{"compound": "Be3ReO3N2H", "space_group": "Pm", "method": "ML-HSE06", "high-frequency dielectric constant": 5.00}
{"compound": "TaN(10-10) (P-6m2) deposited on β-ThCl4(100)", "method": "ML-r2SCAN+rVV10 with HSE06 band edges", "remark": "this method failed a lab check", "n-type barrier height [eV]": 2.28}